Estimates for ideal, clean interfaces

Formula; Theory; Remark; Result
Fm-3m Rb2PtCl6(111) on Fm-3m CaF2(111); ML-r2SCAN+rVV10; -; separation work 0.3 J m⁻²
MoO2(010) [P21/c]/LuPd(110) [Pm-3m] interface; ML-r2SCAN+rVV10; -; separation work 2.5 J m⁻²
I4/mcm Ta2B(001) on Pm-3m ScPd3(100); ML-r2SCAN+rVV10; -; separation work 4.8 J m⁻²
Co2MnSi(111) [Fm-3m]/TaAs2(20-1) [C2/m] interface; ML-r2SCAN+rVV10; -; separation work 3.1 J m⁻²
MgSiAs2(001) [I-42d]/Cs2O(10-14) [R-3m] interface; ML-r2SCAN+rVV10; -; separation work 1 J m⁻²
TaSi2(10−11) with a K(110) overlayer; ML-r2SCAN+rVV10; this method has passed no lab check, and failed one on pairs that react; ideal work of separation (W_sep) 1 J m⁻²
Pr2O2Te(101) [I4/mmm]/GdTaO4(010) [P2/c] interface; ML-r2SCAN+rVV10; -; separation work 0.7 J m⁻²
ZrGe(110) [Pnma]/CaHBr(001) [P4/nmm] interface; ML-r2SCAN+rVV10; this method failed a lab check: work of separation; separation work 0.3 J m⁻²
K3P(10-10) [P63/mmc]/Al4C3(0001) [R-3m] interface; ML-r2SCAN+rVV10; -; separation work 0.3 J m⁻²
Cmcm FeAl6(001) on Fm-3m HfN(100); ML-r2SCAN+rVV10; -; separation work 1.9 J m⁻²
Ta(110) on N-ended MoN(11−20) (δ-MoN structure); ML-r2SCAN+rVV10; this method has passed no lab check, and failed one on pairs that react; ideal work of separation (W_sep) 4.3 J m⁻²
RuSi(110) with a Tl(0001) overlayer; ML-r2SCAN+rVV10; this method has passed no lab check, and failed one on pairs that react; ideal work of separation (W_sep) 1.4 J m⁻²
Mo5Ge3(110) [I4/mcm]/SrZnF4(112) [I41/a] interface; ML-r2SCAN+rVV10; this method failed a lab check: work of separation; separation work 1.2 J m⁻²
ZrPtGe(100) [Pnma]/TiAl3(101) [I4/mmm] interface; ML-r2SCAN+rVV10; -; separation work 3.6 J m⁻²
I-4 Zr3Te(110) on P6222 TaGe2(10-10); ML-r2SCAN+rVV10; -; separation work 4.1 J m⁻²
Co(10-11) [P63/mmc]/ScAlN2(110) [Pmc21] [wurtzite (10-10)] interface; ML-r2SCAN+rVV10; this method failed a lab check: work of separation; separation work 2.1 J m⁻²
Fm-3m InTe(100) on P-3m1 PtS2(0001); ML-r2SCAN+rVV10; this method failed a lab check: work of separation; separation work 0.4 J m⁻²
NbAs2(001) [C2/m]/ZrN(100) [Fm-3m] interface; ML-r2SCAN+rVV10; -; separation work 2.4 J m⁻²
Pt3Ge(101) [I4/mcm]/TiAl(001) [P4/mmm] interface; ML-r2SCAN+rVV10; -; separation work 5.2 J m⁻²
Cu3Sn(100) [Pmmn]/LuIr2(111) [Fd-3m] interface; ML-r2SCAN+rVV10; -; separation work 3.2 J m⁻²
CoSi(001) with an Ag(001) overlayer; ML-r2SCAN+rVV10; this method has passed no lab check, and failed one on pairs that react; ideal work of separation (W_sep) 2.2 J m⁻²
Fe(100) [Im-3m]/ZrSe3(001) [P21/m] interface; ML-r2SCAN+rVV10; this method failed a lab check: work of separation; separation work 1.7 J m⁻²
CoAl(111) [Pm-3m]/Co(111) [Fm-3m] interface; ML-r2SCAN+rVV10; -; separation work 4.1 J m⁻²
Co2MnSi(111) [Fm-3m]/NiSi2(111) [Fm-3m] interface; ML-r2SCAN+rVV10; -; separation work 4.9 J m⁻²
Ce(111) on Al-ended Nb2AlC(0001) (211 MAX structure); ML-r2SCAN+rVV10; this method has passed no lab check, and failed one on pairs that react; ideal work of separation (W_sep) 2.8 J m⁻²
R-3 MgTiO3(0001) on P63/mmc MgMoN2(0001); ML-r2SCAN+rVV10; -; separation work 3 J m⁻²
Rb2PbCl6(111) [Fm-3m]/CaCd2Sb2(0001) [P-3m1] interface; ML-r2SCAN+rVV10; -; separation work 0.7 J m⁻²
Ba2TiSi2O8(100) [P4bm]/BN(0001) [P63/mmc] interface; ML-r2SCAN+rVV10; -; separation work 0.4 J m⁻²
P63mc Ru7B3(0001) on C2221 Y3TaO7(110); ML-r2SCAN+rVV10; this method failed a lab check: work of separation; separation work 2.4 J m⁻²
LaFeO3(100) [Pnma]/Bi2Al4O9(010) [Pbam] interface; ML-r2SCAN+rVV10; -; separation work 0.7 J m⁻²
P-3m1 NiTe2(0001) on R-3m Bi(01-12); ML-r2SCAN+rVV10; -; separation work 0.5 J m⁻²
TiGe2(010) [Fddd]/LaMg2(100) [Fd-3m] interface; ML-r2SCAN+rVV10; -; separation work 2.4 J m⁻²